Estimated by a model fitted to DFT

estimated r²SCAN+rVV10 run on cubic BaF2 (110) on cubic Rb2PbCl6 (110) finished: work of separation = 0.2 J/m²
estimated r²SCAN+rVV10 run on hexagonal MoTe2 (0001) on rhombohedral MgPSe3 (0001) finished: work of separation = 0.3 J/m²
estimated r²SCAN+rVV10 run on P63/mmc Ta2AlC(0001) on Pna21 MgSiN2(010) (remark: this method failed a lab check: work of separation) finished: work of separation = 3 J/m²
estimated r²SCAN+rVV10 run on P-3m1 TiSe2(0001) on P63/mmc Ti2AlC(0001) finished: work of separation = 2.9 J/m²
estimated r²SCAN+rVV10 run on cubic YMg (100) on fcc Rh (111) finished: work of separation = 4.1 J/m²
estimated r²SCAN+rVV10 run on ferroelectric orthorhombic HfO2 (110) on cubic Ho2O3 (110) finished: work of separation = 3.2 J/m²
estimated r²SCAN+rVV10 run on L12 ScRh3 (111) on C15 YPt2 (111) finished: work of separation = 3.9 J/m²
estimated r²SCAN+rVV10 run on trigonal Ta2C (0001) on cubic TaIr3 (100) finished: work of separation = 7 J/m²
estimated r²SCAN+rVV10 run on tetragonal BaNb7O9 (001) on fcc Al (100) finished: work of separation = 1.2 J/m²
estimated r²SCAN+rVV10 run on hexagonal CrSb (10-10) on orthorhombic SrSnO3 (001) (remark: this method failed a lab check: work of separation) finished: work of separation = 1.7 J/m²
estimated r²SCAN+rVV10 run on Cmcm ZrSi2(001) on P-43m Cu3NbS4(100) (remark: this method failed a lab check: work of separation) finished: work of separation = 1.3 J/m²
estimated r²SCAN+rVV10 run on cubic MgAu (111) on tetragonal Ga2Te5 (100) (remark: this method failed a lab check: work of separation) finished: work of separation = 1 J/m²
estimated r²SCAN+rVV10 run on monoclinic In6S7 (001) on monoclinic Sb2AsS2 (20-1) finished: work of separation = 0.3 J/m²
estimated r²SCAN+rVV10 run on C40 NbGe2 (0001) on orthorhombic YGe (010) finished: work of separation = 2.8 J/m²
estimated r²SCAN+rVV10 run on Heusler Co2MnGe (111) on tetragonal TlInTe2 (110) (remark: this method failed a lab check: work of separation) finished: work of separation = 2.1 J/m²
estimated r²SCAN+rVV10 run on cubic Cu3Au (100) on bcc W (110) finished: work of separation = 4.7 J/m²